# Values estimated by a neural network for possibly hypothetical materials

We ran ML-HSE06+SOC on a Zn0.25Cd0.75Se/ZnSe0.875Te0.125 heterostructure on a (110) GaAs substrate (remark: this method failed a lab check) and found that its valence band lineup (Zn0.25Cd0.75Se measured from ZnSe0.875Te0.125) is 0.01 eV.

We ran ML-r2SCAN+rVV10 on melt-quenched amorphous La2O3-Ta2O5 (molar ratio 94:6) (remark: a learned potential made the glass) and found that its formation energy is -3.65 eV per atom.